Approximate values from a learned model.

Compound  Symmetry  Functional  Remark  Result
HfSiO4–Sr3Cu interface  -  ML-r2SCAN meta-GGA  a learned potential made the glass  unrelaxed W_sep 2.47 J/m²
intermetallic LaPtAu  P213, #198  ML-r2SCAN meta-GGA  -  intrinsic resistivity at 300 K 46.3 micro-ohm cm
InMgB5O10  P21/c, #14  ML-r2SCAN meta-GGA  -  electron effective mass m* 0.71 m0
KNbO3/SrSn0.75Ti0.25O3 on KTaO3(001)  -  an ML model of a dielectric-dependent hybrid with spin–orbit coupling  this method failed a lab check  band offset VBM(first layer) − VBM(second layer) 0.43 eV
intermetallic PdMo3(012)  Immm, #71  ML-r2SCAN meta-GGA  -  γ_surf 2.79 J/m²
Mn4As6ON12  I-43m, #217  ML-r2SCAN meta-GGA  without LO-TO splitting  top zone-centre optical mode 905 cm⁻¹
silver plutonium chloride Ag3PuCl8  C2/m, #12  ML-r2SCAN+rVV10  -  plasma frequency ω_p 0.91 eV
amorphous SiO2-CaO-La2O3 (27.8 mol% CaO and 7 mol% La2O3, balance SiO2)  -  ML-r2SCAN with HSE06's shift  a learned potential made the glass; this method failed a lab check  predicted Tauc gap energy E_T 6.55 eV
La2Co2O3Te2  I4/mmm, #139  ML-HSE06 hybrid DFT  -  predicted band gap E_g 1.97 eV
amorphous Ta2O5/MgO-doped SiO2 (14.3 mol% Ta2O5 and 10.3 mol% MgO)  -  ML-r2SCAN meta-GGA  a learned potential made the glass  E_form -2.92 eV/atom
Y6SnSb5  C2/m  ML-r2SCAN+rVV10  -  E_form -1.27 eV/atom
SnSe monolayer supported on TaSe2  -  ML-r2SCAN+rVV10  -  unrelaxed work of adhesion 0.42 J/m²
AlN(10−10)–Mo(110) interface  -  ML-r2SCAN+rVV10 with HSE06 band edges  -  electron injection barrier 2.79 eV
BaPb2BrF5  P4/nmm  ML-r2SCAN meta-GGA  -  low-frequency dielectric constant 24.5
Te7SiO16(661)  Cmmm, #65  ML-r2SCAN+U  -  ionization energy 6.23 eV
YGa contact on Cd2SeTe(001)  -  ML-r2SCAN meta-GGA  -  interface energy E_int -1.17 J/m²